- RuPd8Zn7Al2Mg5 (P3m1): ML-DFT-r2SCAN bulk over shear modulus 3.03
- ThHf3BaSe9 (P6_3): ML-r2SCAN, of the electrons alone, at long wavelengths birefringence 0.248
- CsLiRuF6 (P312): ML-r2SCAN+rVV10 density 3.85 g/cm³
- tetragonal HfSiO4(101)/hexagonal NdGa2(10-11) junction, fit 3: ML-r2SCAN+rVV10 shortest distance across 2.21 Å
- Fe5MnO12 (C2): ML-r2SCAN+U predicted least direct gap slope with log volume 0.70 eV
- PbCs3Cl5 (Pnma): ML-r2SCAN+rVV10 vibrational free energy (200 K) -27.1 meV/atom
- KHIF (Pm): ML-r2SCAN+rVV10 formation energy with spin-orbit coupling -1.72 eV/atom
- Cu3Pt4 (P6_3/mmc): ML-DFT-r2SCAN elastic constant (C12) 181 GPa